Crystal & Functional & Remark & Hole barrier from the first layer into the second [eV] \\
\hline
junction between Ga$_{0.6875}$In$_{0.3125}$N and In$_{0.25}$Al$_{0.375}$Ga$_{0.375}$N, coherently strained to (0001)-oriented GaN & ML-HSE06+SOC & this method failed a lab check & 0.34 \\
junction between zinc selenide and Al$_{0.1875}$Ga$_{0.8125}$As$_{0.5}$P$_{0.5}$, coherently strained to (001)-oriented ZnSe & ML-HSE06+SOC & this method failed a lab check & -0.66 \\
junction between In$_{0.875}$Al$_{0.0625}$Ga$_{0.0625}$P and ZnTe$_{0.75}$S$_{0.25}$, coherently strained to (110)-oriented InP & ML-HSE06+SOC & this method failed a lab check & -0.23 \\
junction between In$_{0.625}$Al$_{0.375}$As$_{0.625}$P$_{0.375}$ and Al$_{0.1875}$In$_{0.8125}$P, coherently strained to (110)-oriented InAs & ML-HSE06+SOC & this method failed a lab check & 0.14 \\
junction between gallium arsenide and Al$_{0.9375}$Ga$_{0.0625}$As$_{0.8125}$P$_{0.1875}$, coherently strained to (110)-oriented GaAs & ML-HSE06+SOC & this method failed a lab check & 0.62 \\
junction between GaSb$_{0.6875}$As$_{0.3125}$ and Al$_{0.5}$In$_{0.5}$P, coherently strained to (001)-oriented InP & ML-HSE06+SOC & this method failed a lab check & 1.14 \\
junction between Ga$_{0.875}$In$_{0.125}$As and Ga$_{0.0625}$Al$_{0.9375}$As, coherently strained to (110)-oriented MgSe & ML-HSE06+SOC & this method failed a lab check & 0.51 \\
junction between magnesium selenide and GaSb$_{0.625}$As$_{0.375}$, coherently strained to (001)-oriented InP & ML-HSE06+SOC & this method failed a lab check & -2.29 \\
Al0.875Ga0.125N/In0.5625Ga0.4375N on GaN(0001) & ML-HSE06+SOC & this method failed a lab check & -0.98 \\
junction between ZnTe$_{0.3125}$Se$_{0.6875}$ and Mg$_{0.8125}$Zn$_{0.1875}$Se, coherently strained to (001)-oriented GaSb & ML-HSE06+SOC & this method failed a lab check & 1.12 \\
Al0.625Ga0.375N/In0.0625Al0.8125Ga0.125N on GaN(0001) & ML-HSE06+SOC & this method failed a lab check & 0.10 \\
junction between gallium arsenide and In$_{0.25}$Al$_{0.75}$As$_{0.1875}$Sb$_{0.8125}$, coherently strained to (001)-oriented InAs & ML-HSE06+SOC & this method failed a lab check & 0.08 \\
In0.1875Al0.125Ga0.6875As/Hg0.25Mg0.75S0.9375Te0.0625 on GaAs(001) & ML-HSE06+SOC & this method failed a lab check & 1.36 \\
junction between Ga$_{0.125}$In$_{0.875}$As and In$_{0.5}$Al$_{0.25}$Ga$_{0.25}$As, coherently strained to (001)-oriented InP & ML-HSE06+SOC & this method failed a lab check & 0.24 \\
junction between Mg$_{0.5}$Hg$_{0.5}$Te and Cd$_{0.5}$Zn$_{0.5}$Te, coherently strained to (001)-oriented CdTe & ML-HSE06+SOC & this method failed a lab check & -0.15 \\
junction between Ge$_{0.3125}$Si$_{0.6875}$ and In$_{0.4375}$Ga$_{0.5625}$As$_{0.0625}$P$_{0.9375}$, coherently strained to (110)-oriented ZnSe & ML-HSE06+SOC & this method failed a lab check & 0.51 \\
junction between In$_{0.3125}$Ga$_{0.6875}$As$_{0.9375}$P$_{0.0625}$ and Zn$_{0.5}$Mg$_{0.5}$S$_{0.875}$Se$_{0.125}$, coherently strained to (110)-oriented Ge & ML-HSE06+SOC & this method failed a lab check & 2.02 \\
In0.5Ga0.5As/In0.75Al0.25As0.25P0.75 on Ge(001) & ML-HSE06+SOC & this method failed a lab check & 0.50 \\
MgSe0.6875Te0.3125/MgS0.375Te0.625 on InP(001) & ML-HSE06+SOC & this method failed a lab check & -0.31 \\
junction between AlSb$_{0.625}$As$_{0.375}$ and Al$_{0.3125}$Ga$_{0.6875}$As$_{0.375}$Sb$_{0.625}$, coherently strained to (001)-oriented GaSb & ML-HSE06+SOC & this method failed a lab check & -0.34 \\
junction between aluminum arsenide and indium phosphide, coherently strained to (001)-oriented InAs$_{0.8125}$P$_{0.1875}$ & ML-HSE06+SOC & this method failed a lab check & 0.08 \\
Ge/AlAs0.5P0.5 on GaAs(001) & ML-HSE06+SOC & this method failed a lab check & 1.40 \\
In0.5Al0.375Ga0.125As/In0.9375Al0.0625P on InP(001) & ML-HSE06+SOC & this method failed a lab check & 0.27 \\
junction between Ga$_{0.875}$In$_{0.125}$N and Zn$_{0.75}$Mg$_{0.25}$O, coherently strained to (10−10)-oriented ZnO & ML-HSE06+SOC & this method failed a lab check & 0.26 \\
junction between ZnSe$_{0.0625}$S$_{0.9375}$ and zinc sulfide, coherently strained to (110)-oriented Zn$_{0.5}$Mg$_{0.5}$S & ML-HSE06+SOC & this method failed a lab check & 0.07 \\
Si0.28125Ge0.71875/Si0.8125Ge0.1875 on Si(001) & ML-HSE06+SOC & this method failed a lab check & 0.56 \\
junction between Hg$_{0.6875}$Cd$_{0.0625}$Mg$_{0.25}$S$_{0.6875}$Te$_{0.3125}$ and Ga$_{0.125}$In$_{0.875}$As, coherently strained to (001)-oriented InP & ML-HSE06+SOC & this method failed a lab check & -0.37 \\
Cd0.625Mg0.375Se0.875Te0.125/InAs0.8125Sb0.1875 on InAs(001) & ML-HSE06+SOC & this method failed a lab check & -1.10 \\
junction between CdSe$_{0.1875}$S$_{0.8125}$ and Al$_{0.5}$Ga$_{0.5}$As$_{0.5}$Sb$_{0.5}$, coherently strained to (001)-oriented InP & ML-HSE06+SOC & this method failed a lab check & -1.47 \\
junction between gallium arsenide and GaSb$_{0.625}$As$_{0.375}$, coherently strained to (001)-oriented GaAs & ML-HSE06+SOC & this method failed a lab check & -0.80 \\
junction between gallium phosphide and Zn$_{0.3125}$Mg$_{0.6875}$S$_{0.5}$Se$_{0.5}$, coherently strained to (110)-oriented GaAs & ML-HSE06+SOC & this method failed a lab check & 1.48 \\
junction between In$_{0.25}$Al$_{0.5625}$Ga$_{0.1875}$As$_{0.5}$Sb$_{0.5}$ and Cd$_{0.8125}$Mg$_{0.1875}$S$_{0.4375}$Se$_{0.5625}$, coherently strained to (110)-oriented AlSb & ML-HSE06+SOC & this method failed a lab check & 1.34 \\